Estimates for ideal, clean interfaces

crystal  functional  remark  result
film of Nb$_3$Sn (111) (Pm$\bar{3}$n) on Ca$_2$PI (0001) (R$\bar{3}$m)  ML-r2SCAN+rVV10  this method failed a lab check: work of separation  interface separation energy 0.51 J/m2
film of MnIr (101) (P4/mmm) on CdTe (100) (F$\bar{4}$3m)  ML-r2SCAN+rVV10  this method failed a lab check: work of separation  interface separation energy 1.59 J/m2
film of BeSe (110) (F$\bar{4}$3m) on Bi$_4$Si$_3$O$_{12}$ (110) (I$\bar{4}$3d)  ML-r2SCAN+rVV10  -  interface separation energy 0.87 J/m2
film of Pt$_2$Si (100) (I4/mmm) on TaS$_2$ (0001) (P6$_3$/mmc)  ML-r2SCAN+rVV10  -  interface separation energy 1.13 J/m2
Pm-3m LaZn(110) on Pa-3 SrN2O6(100)  ML-r2SCAN+rVV10  this method failed a lab check: work of separation  interface separation energy 1 J/m2
film of Pd$_3$S (001) (Cmcm) on IrO$_2$ (100) (P4$_2$/mnm)  ML-r2SCAN+rVV10  -  interface separation energy 1.94 J/m2
film of Y$_4$C$_5$ (110) (Pbam) on CdF$_2$ (111) (Fm$\bar{3}$m)  ML-r2SCAN+rVV10  this method failed a lab check: work of separation  interface separation energy 2.03 J/m2
film of Cd (10$\bar{1}$0) (P6$_3$/mmc) on V$_3$B$_4$ (001) (Immm)  ML-r2SCAN+rVV10  -  interface separation energy 2.71 J/m2
film of HfO$_2$ (001) (P4$_2$/nmc) on CaBr$_2$ (100) (Pnnm)  ML-r2SCAN+rVV10  -  interface separation energy 0.9 J/m2
I4/mmm HfH2(101) on Fm-3m CaS(100)  ML-r2SCAN+rVV10  this method failed a lab check: work of separation  interface separation energy 0.73 J/m2
film of PrMg (100) (Pm$\bar{3}$m) on YSi$_2$ (101) (I4$_1$/amd)  ML-r2SCAN+rVV10  -  interface separation energy 2.47 J/m2
film of Rh$_2$P (100) (Fm$\bar{3}$m) on Cu$_2$WS$_4$ (001) (I$\bar{4}$2m)  ML-r2SCAN+rVV10  this method failed a lab check: work of separation  interface separation energy 2.04 J/m2
film of ZrW$_2$ (100) (Fd$\bar{3}$m) on Cs$_2$S$_3$ (010) (Cmc2$_1$)  ML-r2SCAN+rVV10  this method failed a lab check: work of separation  interface separation energy 2.57 J/m2
film of NbTe$_2$ (10$\bar{1}$) (C2/m) on ScPt$_3$ (100) (Pm$\bar{3}$m)  ML-r2SCAN+rVV10  -  interface separation energy 1.59 J/m2
film of AlTaO$_4$ (010) (Pbcn) on CsPbF$_3$ (110) (Pm$\bar{3}$m)  ML-r2SCAN+rVV10  -  interface separation energy 1.09 J/m2
Ta (110)/lithium niobate-type LiTaO$_3$ (11$\bar{2}$0) interface  ML-r2SCAN+rVV10  this method failed a lab check: a work of adhesion's change between two substrates  work of interfacial separation per unit area 2.62 J/m2